Surrogate-model predictions

[ML-r2SCAN+rVV10] Nb(110)/Y2O3(110) interface (remark: this method failed a lab check: a work of adhesion's change between two substrates): work of separation = 1.67 J/m^2